# ML estimates for known or invented materials

Calculations on the ZnLaB₅O₁₀ (001) surface in P2₁/c, monoclinic (from the bulk band edges) with ML-HSE06 yield an ionization potential (IP) of 8.40 eV.
Calculations on the Al₂Se₃ (101) surface in Pnma, orthorhombic (from the bulk band edges) with ML-HSE06 yield an ionization potential (IP) of 6.70 eV.
With ML-HSE06, we obtain for the HgMg₃Ho₆Te₁₃ (2̄12) surface in P1̄, triclinic (from the bulk band edges) (remark: 4f levels left out) an ionization potential (IP) of 5.55 eV.
Calculations on the Na₃BSe₃ (101̄) surface in C2/c, monoclinic (from the bulk band edges) with ML-r²SCAN yield an ionization potential (IP) of 4.66 eV.
With ML-HSE06, we obtain for the GaMgF₅ (010) surface in Immm, orthorhombic (from the bulk band edges) an ionization potential (IP) of 11.19 eV.
With ML-r²SCAN+rVV10, we obtain for the (105) surface of BeFeTeSe in I41md (from the bulk band edges) an ionization potential (IP) of 5.03 eV.
With ML-HSE06, we obtain for the SnBa₂Se₂S₂ (100) surface in P2₁/m, monoclinic (from the bulk band edges) an ionization potential (IP) of 5.60 eV.
Calculations on the MoCSO₃F₃ (011̄) surface in P1̄, triclinic (from the bulk band edges) with ML-r²SCAN+rVV10 yield an ionization potential (IP) of 6.97 eV.
Calculations on the V₂ThCaO₈ (001) surface in I4̄m2, tetragonal (from the bulk band edges) with ML-r²SCAN yield an ionization potential (IP) of 7.73 eV.
With ML-HSE06, we obtain for the AlIn₂AsP₂ (110) surface in P4₃22, tetragonal (from the bulk band edges) an ionization potential (IP) of 5.58 eV.
With ML-r²SCAN, we obtain for the C₁₉H₁₅N₃O₂ (111̄) surface in P1̄, triclinic (from the bulk band edges) an ionization potential (IP) of 5.42 eV.
Calculations on the BaVO₄B (001) surface in Pnma, orthorhombic (from the bulk band edges) with ML-r²SCAN+U yield an ionization potential (IP) of 3.38 eV.
Calculations on the ZnHoCsSe₃ (001) surface in Cmcm, orthorhombic (from the bulk band edges) with ML-HSE06 (remark: 4f levels left out) yield an ionization potential (IP) of 5.22 eV.
Calculations on the YSr₃P₃ (100) surface in Pnma, orthorhombic (from the bulk band edges) with ML-HSE06 yield an ionization potential (IP) of 3.45 eV.
With ML-HSE06, we obtain for the (11-20) surface of NaSrAs in P3m1 (from the bulk band edges) an ionization potential (IP) of 3.36 eV.
With ML-HSE06, we obtain for the WZrO₅ (100) surface in C2/c, monoclinic (from the bulk band edges) an ionization potential (IP) of 8.26 eV.